Learned estimates of DFT results for possibly hypothetical materials (not calculations).

Compound  Symmetry  Case  Theory  Result
Ba2CuTeO6  Cmc21  -  ML-r2SCAN+U and HSE06  static dielectric constant 14
HoB2C2  P4/mbm  holmium–boron anti-site defect pair, charge: 0  ML-r²SCAN  close anti-site pair energy 7.4 eV
PbHg6Zn11Se6S12  P1  (1-10) surface  ML-r2SCAN+rVV10  E_surf 0.5 J m-2
Mn6Ga2N  P4/mmm  -  ML-r²SCAN  predicted E_g 0.0 eV